Estimates for ideal, clean interfaces

We ran ML-estimated r2SCAN+rVV10 on the cubic AuZn(110)/cubic SrTl(100) interface and found that its work of separation (WoS) is 1.94 J/m^2.

When the cubic SrPd2(110)/rhombohedral B13C2(01-12) interface is calculated with ML-estimated r2SCAN+rVV10, the work of separation (WoS) is 3 J/m^2.

We ran ML-estimated r2SCAN+rVV10 on the orthorhombic NdGaO3(001)/perovskite GdScO3(100) interface and found that its work of separation (WoS) is 3.15 J/m^2.

When the hexagonal NbSi2(0001)/WC-type MoP(10-11) interface is calculated with ML-estimated r2SCAN+rVV10, the work of separation (WoS) is 4.2 J/m^2.

When the hexagonal LaCu2(10-11)/hexagonal Ta4AlC3(0001) interface is calculated with ML-estimated r2SCAN+rVV10, the work of separation (WoS) is 3.08 J/m^2.

When the orthorhombic Ni3B(010)/orthorhombic Sr2Sn(001) interface is calculated with ML-estimated r2SCAN+rVV10 (remark: this method failed a lab check: work of separation), the work of separation (WoS) is 2.34 J/m^2.

When the γ′-Cu3Al(021)/rhombohedral Ga2O3(0001) interface is calculated with ML-estimated r2SCAN+rVV10 (remark: this method failed a lab check: work of separation), the work of separation (WoS) is 1.91 J/m^2.

We ran ML-estimated r2SCAN+rVV10 on the tetragonal Ta2Ni(211)/orthorhombic Ba2ZnBi2(011) interface (remark: this method failed a lab check: work of separation) and found that its work of separation (WoS) is 2.11 J/m^2.